Values estimated by a neural network for real and hypothetical materials:

crystal, functional, remark, hole barrier from the first layer into the second [eV]
"SrHfO3/KTa0.5Nb0.5O3 heterostructure, coherently strained to (001)-oriented NaSbO3", an ML model of a dielectric-dependent hybrid + SOC, this method failed a lab check, -0.05
K0.5Na0.5NbO3/PbTiO3 on La0.5Y0.5Ga0.25Sc0.75O3(001), an ML model of a dielectric-dependent hybrid + SOC, this method failed a lab check, -1.04
"β-(Al0.625Ga0.375)2O3/β-Ga2O3 heterostructure, coherently strained to (001)-oriented β-Ga2O3", an ML model of a dielectric-dependent hybrid + SOC, this method failed a lab check, -0.18
"LaGa0.5Lu0.5O3/CaSnO3 heterostructure, coherently strained to (001)-oriented Ba0.5Sr0.5HfO3", an ML model of a dielectric-dependent hybrid + SOC, this method failed a lab check, 0.93
PbZr0.75Ti0.25O3/SrZr0.25Ti0.75O3 on K0.5Ag0.5TaO3(001), an ML model of a dielectric-dependent hybrid + SOC, this method failed a lab check, 0.94
"MgHfO3/Ba0.5Sr0.5Hf0.5Ge0.5O3 heterostructure, coherently strained to (001)-oriented SrTiO3", an ML model of a dielectric-dependent hybrid + SOC, this method failed a lab check, 0.15
"La0.5Bi0.5ScO3/Ba0.5Sr0.5TiO3 heterostructure, coherently strained to (001)-oriented SrTiO3", an ML model of a dielectric-dependent hybrid + SOC, this method failed a lab check, 0.78
"KNb0.5Sb0.5O3/CaZr0.75Ti0.25O3 heterostructure, coherently strained to (001)-oriented KTa0.5Nb0.5O3", an ML model of a dielectric-dependent hybrid + SOC, this method failed a lab check, -0.10
"CaSnO3/SrSnO3 heterostructure, coherently strained to (001)-oriented LaScO3", an ML model of a dielectric-dependent hybrid + SOC, this method failed a lab check, -0.05
"K0.5Ag0.5NbO3/SrZrO3 heterostructure, coherently strained to (001)-oriented PrScO3", an ML model of a dielectric-dependent hybrid + SOC, this method failed a lab check, 0.85
"β-Ga2O3/β-AlGaO3 heterostructure, coherently strained to (001)-oriented β-Al0.75Ga1.25O3", an ML model of a dielectric-dependent hybrid + SOC, this method failed a lab check, 0.11
"KTa0.5Nb0.5O3/PbHf0.25Ti0.75O3 heterostructure, coherently strained to (001)-oriented SrTiO3", an ML model of a dielectric-dependent hybrid + SOC, this method failed a lab check, -1.17
β-Al1.5In0.5O3/β-Al1.5Ga0.5O3 on β-Ga2O3(001), an ML model of a dielectric-dependent hybrid + SOC, this method failed a lab check, 0.03
"LaAl0.75Sc0.25O3/AgTa0.5Sb0.5O3 heterostructure, coherently strained to (001)-oriented AgTaO3", an ML model of a dielectric-dependent hybrid + SOC, this method failed a lab check, -0.34
"LaInO3/CaSnO3 heterostructure, coherently strained to (001)-oriented Sr0.5Pb0.5ZrO3", an ML model of a dielectric-dependent hybrid + SOC, this method failed a lab check, 0.81
"BiAl0.5Sc0.5O3/SrSn0.75Ti0.25O3 heterostructure, coherently strained to (001)-oriented K0.5Ag0.5TaO3", an ML model of a dielectric-dependent hybrid + SOC, this method failed a lab check, 1.08
"β-Ga2O3/β-AlIn0.25Ga0.75O3 heterostructure, coherently strained to (010)-oriented β-Al0.25Ga1.75O3", an ML model of a dielectric-dependent hybrid + SOC, this method failed a lab check, 0.07
LaGaO3/SrZr0.5Sn0.5O3 on SrTiO3(001), an ML model of a dielectric-dependent hybrid + SOC, this method failed a lab check, 0.61
"K0.5Na0.5Ta0.75Nb0.25O3/Ba0.5Pb0.5HfO3 heterostructure, coherently strained to (001)-oriented LSAT", an ML model of a dielectric-dependent hybrid + SOC, this method failed a lab check, -0.96
"PbTi0.25Ge0.75O3/NaSbO3 heterostructure, coherently strained to (001)-oriented CaZrO3", an ML model of a dielectric-dependent hybrid + SOC, this method failed a lab check, 1.50
"β-AlLu0.5Ga0.5O3/β-(Al0.25Ga0.75)2O3 heterostructure, coherently strained to (−201)-oriented β-Al1.25Ga0.75O3", an ML model of a dielectric-dependent hybrid + SOC, this method failed a lab check, 0.08
PbSnO3/CaZr0.5Ti0.5O3 on CaZr0.75Ti0.25O3(001), an ML model of a dielectric-dependent hybrid + SOC, this method failed a lab check, 0.83
"β-Al0.25In0.25Ga1.5O3/β-Al1.25In0.5Ga0.25O3 heterostructure, coherently strained to (−201)-oriented β-In0.25Ga1.75O3", an ML model of a dielectric-dependent hybrid + SOC, this method failed a lab check, 0.08
"KNbO3/Ca0.5Pb0.5HfO3 heterostructure, coherently strained to (001)-oriented SrTiO3", an ML model of a dielectric-dependent hybrid + SOC, this method failed a lab check, -1.20
β-In0.25Ga1.75O3/β-AlScSe3 on β-In0.25Ga1.75O3(001), an ML model of a dielectric-dependent hybrid + SOC, this method failed a lab check, -0.32
"Ba0.5Sr0.5ZrO3/Ba0.5Sr0.5HfO3 heterostructure, coherently strained to (001)-oriented BiYO3", an ML model of a dielectric-dependent hybrid + SOC, this method failed a lab check, 0.01
β-Al1.5Ga0.5O3/β-In0.25Ga1.75O3 on β-Al0.5Ga1.5O3(−201), an ML model of a dielectric-dependent hybrid + SOC, this method failed a lab check, -0.54
"β-(Al0.625Ga0.375)2O3/β-(Al0.25Ga0.75)2O3 heterostructure, coherently strained to (001)-oriented β-Al0.5In0.25Ga1.25O3", an ML model of a dielectric-dependent hybrid + SOC, this method failed a lab check, -0.21
"LaScO3/AgNbO3 heterostructure, coherently strained to (001)-oriented PbSnO3", an ML model of a dielectric-dependent hybrid + SOC, this method failed a lab check, -0.90
"β-(Al0.75Ga0.25)2O3/β-AlIn0.5Ga0.5O3 heterostructure, coherently strained to (001)-oriented β-Al0.75Ga1.25O3", an ML model of a dielectric-dependent hybrid + SOC, this method failed a lab check, -0.45
"SrSn0.25Ti0.75O3/LaAl0.5Sc0.5O3 heterostructure, coherently strained to (001)-oriented SrTiO3", an ML model of a dielectric-dependent hybrid + SOC, this method failed a lab check, 0.07
"PbZrO3/K0.5Na0.5SbO3 heterostructure, coherently strained to (001)-oriented CaSnO3", an ML model of a dielectric-dependent hybrid + SOC, this method failed a lab check, 1.57